Machine-learning estimates, not calculations

Within estimated r2SCAN+rVV10, LiZn(100) (Fd-3m) on a TbTe(100) (Fm-3m) substrate is found to have a work of separation of 1.05 J/m².

Within estimated r2SCAN+rVV10, SnF4(001) (I4/mmm) on a PtAs2(100) (Pa-3) substrate is found to have a work of separation of 0.38 J/m².

Within estimated r2SCAN+rVV10, Zr(0001) (P63/mmc) on a Cu2ZnSnSe4(100) (I-4) substrate (remark: this method failed a lab check: work of separation) is found to have a work of separation of 3.05 J/m².

Within estimated r2SCAN+rVV10, R-3m Bi4Se3(0001) on Fdd2 Sr3P4(010) (remark: this method failed a lab check: work of separation) is found to have a work of separation of 0.51 J/m².

NaHoS2(10-14) (R-3m) on a BaTiO3(100) (Amm2) substrate was studied in estimated r2SCAN+rVV10, where its work of separation equals 1.65 J/m².

Within estimated r2SCAN+rVV10, NiMnSb(111) (F-43m) on a TeO3(01-12) (R-3c) substrate (remark: this method failed a lab check: work of separation) is found to have a work of separation of 5.36 J/m².

the interface between Zn(0001) and OsB2(210) was studied in estimated r2SCAN+rVV10 (remark: this method has passed no lab check, and failed one on pairs that react), where its work of separation equals 2.1 J/m².

Within estimated r2SCAN+rVV10, Pm-3m Ni3Si(110) on R32 Ni3Se2(10-11) is found to have a work of separation of 2.51 J/m².

Within estimated r2SCAN+rVV10, NbGa3(101) (I4/mmm) on a Ta(110) (Im-3m) substrate is found to have a work of separation of 3.93 J/m².

Fe3Al2Si4(021) (Cmcm) on a CuAlSe2(110) (I-42d) substrate was studied in estimated r2SCAN+rVV10 (remark: this method failed a lab check: work of separation), where its work of separation equals 1.24 J/m².

Within estimated r2SCAN+rVV10, ScTe(10-10) (P63/mmc) on an Ir(111) (Fm-3m) substrate is found to have a work of separation of 2.11 J/m².

Within estimated r2SCAN+rVV10, P-3m1 SrMg2N2(10-11) on F-43m BeSe(100) is found to have a work of separation of 1.88 J/m².